Machine-learning estimates for known or invented materials (not first-principles results):

ML-hybrid DFT (HSE06) run on triclinic ordered Ba1.5Sr0.5Lu2O5 (space group #1) finished: high-frequency relative permittivity = 3.71
ML-DFT (r2SCAN) run on triclinic CuS2O7 (space group #2) finished: shear modulus μ = 16.3 GPa
ML-DFT (r2SCAN) run on hexagonal RbSc(TeO3)2 (space group #186) finished: electron effective mass m* = 1.59 m0
ML-DFT (r2SCAN) run on monoclinic FeRuSi2 (space group #4) finished: Drude plasma frequency = 1.00 eV
ML-DFT (r2SCAN) run on (100) monoclinic AcCuIO6 surface (space group #5) finished: surface energy per unit area = 0.88 J/m^2
ML-DFT (r2SCAN) run on a-Se–S (78 at.% Se and 22 at.% S) (remark: a learned potential made the glass) finished: static dielectric constant = 7.10
ML-r2SCAN with HSE06 band edges run on orthorhombic Li7B18Cl (space group #38), interstitial B (remark: further charges may be stable) finished: (+1/0) charge transition level above the VBM = 0.97 eV
ML-DFT (r2SCAN) run on triclinic Sm3CO7 (space group #2), 300 K finished: k_L (no isotope scattering) = 2.57 W/m·K
ML-r2SCAN with HSE06 band edges run on cubic Cu3NbS4 (space group #215), Cr incorporated on the Nb sublattice, in the growth environment that most promotes this defect (remark: further charges may be stable) finished: defect formation energy at mid-gap = 0.31 eV
ML-DFT (r2SCAN) run on monoclinic Ra2Al3Co5Cl26 (space group #7) finished: bulk elastic modulus = 11.4 GPa
ML-DFT (r2SCAN) run on rhombohedral HgP (space group #166) finished: electron effective mass m* = 0.166 m0
ML-r2SCAN+rVV10 run on (001) triclinic ordered Cs0.5K0.5CoSeO surface (space group #2) finished: surface energy per unit area = 0.24 J/m^2